Approximate values from a learned model for materials that may not exist.

ML-RPBE gives Sn7Mg7N16(100) surface (space group I4/mmm) a Cl adsorption energy (RPBE) of -0.95 eV.
ML-HSE06 + SOC gives Cd0.3125Mg0.6875S0.625Te0.375/AlAs0.125Sb0.875 on InP(001) (remark: this method failed a lab check) a valence-band edge of Cd0.3125Mg0.6875S0.625Te0.375 above that of AlAs0.125Sb0.875 of -1.30 eV.
ML-r2SCAN+rVV10 predicts that Cd4S4HCl(001) surface (space group P2_1/m) has an E_surf of 0.24 J m⁻².
ML-r2SCAN gives Sn2SrS3(11-1) surface (space group P2_1/c) (from the bulk band edges) an ionization potential of 4.30 eV.
ML-r2SCAN+rVV10 with HSE06 band edges gives a hexagonal NiAs(10-10) contact on cubic TiCoSb(110) (remark: this method failed a lab check) a ΦBn of 0.60 eV.
ML-r2SCAN+rVV10 with HSE06 band edges predicts that P21/c PrCuS2(001) on P-3m1 Pr2O3(01-11) (remark: 4f levels left out) has a valence-band edge of PrCuS2 above that of Pr2O3 of 1.81 eV.
ML-r2SCAN+rVV10 gives glassy Zn0.64Zr0.24In0.12O1.3 (remark: a learned potential made the glass) a Young's modulus E of 104 GPa.
ML-HSE06 gives Sc4MnLiS8(40-1) surface (space group Cm) (from the bulk band edges) an ionization potential of 6.30 eV.